a-Ge₀.₁₈Si₀.₃₅Te₀.₂₈Se₀.₁₉ / ML-DFT-HSE06 (remark: a learned potential made the glass) / predicted E_g excluding tail states 1.73 eV
K2Na2ScF7 (space group C2/m) / ML-DFT-r2SCAN / effective mass of electrons 1.35 m_0
Nb₂Pd₃Se₄S₁₀ (space group Cmm2, no. 35), Pd–Nb antisite pair, charge: 0 / ML-DFT-r2SCAN / energy cost of swapping two nearby atoms 2.16 eV
MnNb₂(100) surface (space group P2₁/m, no. 11) / ML-r2SCAN+rVV10 / surface energy per unit area 2.61 J/m²
BaZn3SiN4 (space group Cm) / ML-r2SCANh / total (electronic + ionic) dielectric constant 16.3
ScPd₂Al(101) surface (space group I4/mmm, no. 139) / ML-DFT-r2SCAN / E_vac − E_F 3.90 eV
amorphous SiO₂/HfO₂ stack with an oxide layer whose cations are 50% titanium and 50% beryllium / ML-DFT-r2SCAN (remark: a learned potential made the glass; this method failed a lab check; the HfO2 is largely crystalline) / V_th shift 0.032 V
LuSiO₄ (space group P2/c, no. 13) / ML-r2SCAN+U (remark: without LO-TO splitting) / highest optical phonon frequency at Γ 1027 cm-1
Pa₃TlHBrCl₉ (space group P4̄2m, no. 111) / ML-DFT-HSE06 / predicted energy gap 1.21 eV
ordered HgGe₀.₅Si₀.₅As₂ (space group I4̄, no. 82), V_Hg (q = 0) defect, Hg-rich conditions / ML-r2SCAN+rVV10 / energy of formation 1.02 eV
Ac₄CsCSeI (space group Pm, no. 6) / ML-DFT-r2SCAN / K_0 26.3 GPa
amorphous Si68Al32 oxynitride with 93% N / ML-DFT-r2SCAN (remark: a learned potential made the glass) / DC dielectric constant 9.2